Surrogate-model predictions

F-43m NiMnSb(111) on Pm-3m FeNi3(100) was studied in surrogate r²SCAN+rVV10, where its work of separation (WoS) equals 4.06 J/m2.
antifluorite K₂Te (111) covered by tetragonal BaTiO₃ (110) was studied in surrogate r²SCAN+rVV10, where its work of separation (WoS) equals 0.28 J/m2.
orthorhombic ZrGe₂ (021) covered by cubic Ca (100) was studied in surrogate r²SCAN+rVV10, where its work of separation (WoS) equals 2 J/m2.
Within surrogate r²SCAN+rVV10, trigonal CaO₂H₂ (0001) covered by cubic SiC₂N₄ (111) is found to have a work of separation (WoS) of 0.92 J/m2.
I4/mmm Gd2BiO2(001) on Pm-3n Mo3Ga(110) was studied in surrogate r²SCAN+rVV10, where its work of separation (WoS) equals 3.4 J/m2.
rhombohedral AlF₃ (112̄0) covered by cubic YSe (100) was studied in surrogate r²SCAN+rVV10 (remark: this method failed a lab check: work of separation), where its work of separation (WoS) equals 0.78 J/m2.
Within surrogate r²SCAN+rVV10, cubic InAs (110) covered by orthorhombic Ag₃Sn (100) (remark: this method failed a lab check: work of separation) is found to have a work of separation (WoS) of 1.02 J/m2.
Within surrogate r²SCAN+rVV10, orthorhombic PrScO₃ (100) covered by cubic Cu₃TaS₄ (110) is found to have a work of separation (WoS) of 1.12 J/m2.